Machine-learning estimates, not calculations

According to ML-predicted HSE, cobalt diffusing interstitially in SiC (space group P6₃mc) (4H, q=+1) has a migration barrier of 2.23 eV.
At the ML-estimated r²SCAN level, nickel diffusing interstitially in ZrO₂ (space group P4₂/nmc) (tetragonal, q=0) shows a migration barrier of 1.27 eV.